Machine-learning estimates, not calculations

formula, symmetry, case, method, result
monoclinic hafnium(IV) oxide, P21/c, N–vacancy defect pair (N(i)–V(O)), surrogate HSE06, complex binding energy (positive means attraction) for V(O) (q = +2) + N(i) (q = +2) → (V(O)–N(i)) (q = +4) -0.22 eV
4H-carborundum, -, "V(C)-mediated N(C) diffusion, q = -3", ML-estimated r2SCAN, migration barrier 3.87 eV